{"compound": "a-Co-Y (15 at.% Y, balance Co)", "method": "ML-r2SCAN", "remark": "a learned potential made the glass", "material density [g/cm³]": 7.74}
{"compound": "BeN2Sn", "space_group": "P21", "system": "indium at the tin position (In_Sn)", "method": "ML-HSE06", "remark": "further charges may be stable", "(+/0) level relative to the valence band maximum [eV]": 0.08}
{"compound": "C15H11NO4S", "space_group": "P-1", "method": "ML-r2SCAN", "predicted bandgap [eV]": 2.55}
{"compound": "Ge2SrZn4", "space_group": "Cmmm", "method": "ML-r2SCAN", "bulk resistivity at room temperature [μΩ-cm]": 20.1}